According to ML-r²SCAN+rVV10 with HSE06 band edges, the Ir (100)/InN (10-10) interface, lattice match 2 (remark: this method failed a lab check) has an electron barrier of -0.50 eV.
At the ML-r²SCAN+rVV10 with HSE06 band edges level, the Co2Al9 (001)/RbCl (100) interface (remark: this method failed a lab check) shows an electron barrier of 1.65 eV.
At the ML-r²SCAN+rVV10 with HSE06 band edges level, the TiAl (110)/Cu2MgSiSe4 (110) interface (remark: this method failed a lab check) shows an electron barrier of 1.01 eV.
At the ML-r²SCAN+rVV10 with HSE06 band edges level, Cmcm ScSi(010) on P63/mmc Al5C3N(0001) (remark: this method failed a lab check) shows an electron barrier of 0.32 eV.
At the ML-r²SCAN+rVV10 with HSE06 band edges level, the tetragonal MoO2 (100)/ScAl3N4 (010) [wurtzite (11-20)] interface (remark: this method failed a lab check) shows an electron barrier of 2.87 eV.
At the ML-r²SCAN+rVV10 with HSE06 band edges level, the HfB12 (110)/cubic La2O3 (110) interface (remark: this method failed a lab check) shows an electron barrier of 1.32 eV.
According to ML-r²SCAN+rVV10 with HSE06 band edges, Pm-3m PrMg(110) on P21/c NdPO4(010) (remark: this method failed a lab check; 4f levels left out) has an electron barrier of 2.17 eV.
At the ML-r²SCAN+rVV10 with HSE06 band edges level, the YP (100)/KNO3 (11-20) interface (remark: this method failed a lab check) shows an electron barrier of 0.52 eV.
According to ML-r²SCAN+rVV10 with HSE06 band edges, the TiH2 (101)/hexagonal Si3N4 (10-10) interface, lattice match 2 (remark: this method failed a lab check) has an electron barrier of 3.52 eV.
At the ML-r²SCAN+rVV10 with HSE06 band edges level, the Ti5Si4 (001)/4H SiC (10-10) interface (remark: this method failed a lab check) shows an electron barrier of 1.52 eV.
According to ML-r²SCAN+rVV10 with HSE06 band edges, the Sn (100)/Tb2O2Te (102) interface (remark: this method failed a lab check; 4f levels left out) has an electron barrier of 0.85 eV.
At the ML-r²SCAN+rVV10 with HSE06 band edges level, P63mc MoN(11-20) on P-3m1 HfS2(0001) (remark: this method failed a lab check) shows an electron barrier of 0.24 eV.
According to ML-r²SCAN+rVV10 with HSE06 band edges, the SrPd5 (0001)/Ca4P2O (001) interface (remark: this method failed a lab check) has an electron barrier of 0.80 eV.
At the ML-r²SCAN+rVV10 with HSE06 band edges level, R-3m Bi(0001) on R-3m YOF(0001) (remark: this method failed a lab check) shows an electron barrier of 3.05 eV.
According to ML-r²SCAN+rVV10 with HSE06 band edges, the VH2 (111)/BeS (111)A interface, lattice match 3 (remark: this method failed a lab check) has an electron barrier of 1.91 eV.
At the ML-r²SCAN+rVV10 with HSE06 band edges level, the Zr5Al3C (10-10)/hexagonal Si3N4 (10-10) interface (remark: this method failed a lab check) shows an electron barrier of 3.21 eV.